Predictions of a model fitted to DFT for known or invented materials (not first-principles results):

Zr4C2O [C2/m] was studied in ML-r²SCAN, where its volume equals 14.6 Å^3/atom.